We used a machine-learned model to estimate what the named method would give for every value below; these are not calculations or measurements. Some random noise has been added.

Using ML-estimated DFT-r2SCAN, we find that the segregation energy (dopant energy at the best interface site minus that inside the semiconductor) for one Ru atom in an interstitial position sitting between the Lu5Si3 film and the Si (001) surface (remark: an idealized interface) is about -2.95 eV.
For P on a host lattice site at the junction of Lu3Si5 and Si (111) (remark: an idealized interface), we find the ML-estimated DFT-r2SCAN best-site segregation energy to be -0.8 eV.
The ML-estimated DFT-r2SCAN functional places the best-site segregation energy (interface minus semiconductor interior) for the vanadium interstitial at the interface of In on Si (110) (remark: an idealized interface) at about -1.17 eV.
Going by ML-estimated DFT-r2SCAN, the segregation energy for Sn substituting for Si at the interface that Si (110) forms with IrGa (remark: an idealized interface) should be about -1.3 eV.
Within ML-estimated DFT-r2SCAN, the solute segregation energy (energy with the dopant at its preferred interface site less that with it in the semiconductor) for the N_i defect placed at the TiSi (FeB type)-on-SiGe (001) interface (remark: an idealized interface) comes to about -2.3 eV.
The ML-estimated DFT-r2SCAN result for the bulk-to-interface transfer energy (dopant energy at the best interface site minus that in the semiconductor) of Ru at an interstitial site at the buried interface of Hf5Ga3-covered Si (001) (remark: an idealized interface) is -2.72 eV.
The interface segregation energy (referenced to the dopant inside the semiconductor, negative if the best interface site attracts it) that ML-estimated DFT-r2SCAN assigns to interstitial Zn in the interfacial region of Zn/Si (001) (remark: an idealized interface) is -2.0 eV.
In the ML-estimated DFT-r2SCAN description of an interface between Ru and Si (110) containing a single Cu interstitial (remark: an idealized interface), the segregation energy (final minus initial energy as the dopant leaves the semiconductor interior for the best interface site) is about -1.8 eV.
ML-estimated DFT-r2SCAN | the Cu interstitial at the boundary between Si (001) and a film of Pt3Ga (relaxed from COD 1523390) (remark: an idealized interface) | segregation energy per dopant atom | -1.8 eV
With the ML-estimated DFT-r2SCAN functional, the energy of segregation (dopant at the optimal interface site minus dopant in the semiconductor) for the Sn_Si substitutional defect at the junction of PtSn (relaxed from COD 1539840) and Si (111) (remark: an idealized interface) works out to about -0.71 eV.
Question: For an extra Mo atom between lattice sites at the interface between Ta0.6Si0.4O2.3 and Si (001) (remark: an idealized interface; a learned potential made the glass), what is the interface segregation energy (referenced to the dopant inside the semiconductor, negative if the best interface site attracts it) in ML-estimated DFT-r2SCAN? Answer: about 0.07 eV.
The ML-estimated DFT-r2SCAN result for the minimum segregation energy (interface minus semiconductor interior, at the most favourable site) of one Be atom in place of a host Si atom at the interface of In (body-centred tetragonal) on SiGe (001) (remark: an idealized interface) is -0.09 eV.
Estimated bulk-to-interface segregation energy for an interface between Dy0.9Si0.1O1.55 and SiGe (001) containing a single Li interstitial (remark: an idealized interface; a learned potential made the glass) (ML-estimated DFT-r2SCAN): -2.5 eV.
If ML-estimated DFT-r2SCAN is used for a single Zn interstitial at the interface that Si (001) forms with Cd (remark: an idealized interface), the resulting minimum segregation energy (interface minus semiconductor interior, at the most favourable site) is -1.9 eV.
The ML-estimated DFT-r2SCAN prediction for the interfacial dopant segregation energy of the Fe_i defect at the interface that Si (111) forms with Li (remark: an idealized interface) is -0.6 eV.
In ML-estimated DFT-r2SCAN, the best-site segregation energy (interface minus semiconductor interior) associated with an extra Fe atom between lattice sites at the interface of Si (001) with an overlayer of Sc3Si5 (remark: an idealized interface) is -2.2 eV.
Evaluating the dopant segregation energy (positive if the dopant prefers the semiconductor interior to every interface site) for an extra Cu atom between lattice sites placed at the Ti2Cu3 (relaxed from COD 1525232)-on-Si (110) interface (remark: an idealized interface) with ML-estimated DFT-r2SCAN gives about -1.75 eV.
For the segregation energy (negative when the best interface site is more stable than a site inside the semiconductor) of a substitutional As atom at the buried interface of Al-covered Ge (111) (remark: an idealized interface), ML-estimated DFT-r2SCAN yields about -1.5 eV.
